Properties predicted by machine learning for real and hypothetical materials (not calculations).

rhombohedral Ni3Pt2Cu3 (space group R-3m) | ML-DFT (r2SCAN) | rigidity modulus 80 GPa
monoclinic Mg7Ni2Ga2 (space group C2/m) | ML-DFT (r2SCAN) | rigidity modulus 34.7 GPa